Properties predicted by machine learning for real and hypothetical materials:

Crystal; Method; Remark; Work of separation [J/m²]
I4/mmm Ba4Sb2O(001) with a Fm-3m potassium chloride (100) overlayer; ML-r²SCAN+rVV10; this method failed a lab check; 0.39
P-4m2 AlInAs2(100) [zincblende (110)] with an I4mm PZT 50/50 (100) [perovskite (110)] overlayer, coincidence cell 2; ML-r²SCAN+rVV10; this method failed a lab check; 1.70
Cmcm tantalum(V) nitride (001) with a Cmcm zirconium disilicide (001) overlayer; ML-r²SCAN+rVV10; this method failed a lab check; 2.02
R-3m RbLaSe2(10-14) with a Pbam red lead (100) overlayer; ML-r²SCAN+rVV10; this method failed a lab check; 0.67
Pm-3m CoGa(110) on I-42d AgGaSe2(103); ML-r²SCAN+rVV10; this method failed a lab check; 1.43
P-3m1 NiTe2(0001) on P4mm PbTiO3(210); ML-r²SCAN+rVV10; this method failed a lab check; 0.47
Pnma Ca2Sn(001) on I-42d CuGaS2(110); ML-r²SCAN+rVV10; this method failed a lab check; 1.26
F-43m YNiBi(110) with a P4/nmm Ba2OTe(001) overlayer; ML-r²SCAN+rVV10; this method failed a lab check; 0.64
P-3m1 CaCd2Sb2(0001) with a Pnma dinickel silicide (001) overlayer; ML-r²SCAN+rVV10; this method failed a lab check; 1.73
Fm-3m Fe3Al(100) on Fm-3m MgO(100); ML-r²SCAN+rVV10; this method failed a lab check; 1.43
I-42d copper indium sulfide (101) with an Im-3m sodium(110) overlayer; ML-r²SCAN+rVV10; this method failed a lab check; 1.27
Pa-3 palladium diarsenide (110) with an I41/amd dimolybdenum nitride (101) overlayer; ML-r²SCAN+rVV10; this method failed a lab check; 3.69
I-42d copper gallium sulfide (101) with a Pbca hafnium oxide (010) overlayer; ML-r²SCAN+rVV10; this method failed a lab check; 1.04
Pm-3m barium stannate (100) with a Fm-3m copper(110) overlayer; ML-r²SCAN+rVV10; this method failed a lab check; 1.83
F-43m cadmium telluride (100) with a F-43m YNiSb(100) overlayer; ML-r²SCAN+rVV10; this method failed a lab check; 1.60
Fm-3m TiN(100) on P212121 BaSiO3(001); ML-r²SCAN+rVV10; this method failed a lab check; 0.69
Pmmn CuTe(001) on F-43m CdS(110); ML-r²SCAN+rVV10; this method failed a lab check; 0.27
P63mc indium nitride (10-10) with a P-62m Pd2Ge(10-10) overlayer; ML-r²SCAN+rVV10; this method failed a lab check; 2.34
P-3m1 zirconium diselenide (0001) with a Pm-3m TmAu(110) overlayer; ML-r²SCAN+rVV10; this method failed a lab check; 1.36
Pmmn CuTe(001) on P4/mmm MnGa(001); ML-r²SCAN+rVV10; this method failed a lab check; 1.59
P-3m1 lanthanum oxide (0001) with a Pm-3m NdHg(111) overlayer; ML-r²SCAN+rVV10; this method failed a lab check; 1.21
Pbcn calcium metaborate (001) with a Fm-3m palladium(111) overlayer; ML-r²SCAN+rVV10; this method failed a lab check; 0.74
P-3m1 CaO2H2(0001) on Pbcn CaB2O4(001); ML-r²SCAN+rVV10; this method failed a lab check; 0.53
F-43m zinc selenide (110) with a Cmcm yttrium borate (100) overlayer; ML-r²SCAN+rVV10; this method failed a lab check; 0.94
Pbca hafnium oxide (010) with a Fm-3m Co2MnSi(110) overlayer; ML-r²SCAN+rVV10; this method failed a lab check; 1.82
Fm-3m calcium oxide (100) with a Fm-3m calcium sulfide (100) overlayer; ML-r²SCAN+rVV10; this method failed a lab check; 0.51
P21212 Pd7Se4(010) with a P-6c2 BaTiSi3O9(0001) overlayer; ML-r²SCAN+rVV10; this method failed a lab check; 1.29
P6/mmm LaGa2(10-11) with a F-43m cadmium sulfide (110) overlayer; ML-r²SCAN+rVV10; this method failed a lab check; 1.46
Fm-3m Cu(110) on F-43m BAs(100); ML-r²SCAN+rVV10; this method failed a lab check; 2.37
P41212 silica(100) with a P21/m Zn3Mo2O9(001) overlayer; ML-r²SCAN+rVV10; this method failed a lab check; 2.14
P63/mmc Nb2AlC(0001) with a P-3m1 SrMg2Sb2(10-11) overlayer; ML-r²SCAN+rVV10; this method failed a lab check; 2.02
Im-3m sodium(110) with a Cmcm Pd3S(001) overlayer; ML-r²SCAN+rVV10; this method failed a lab check; 1.88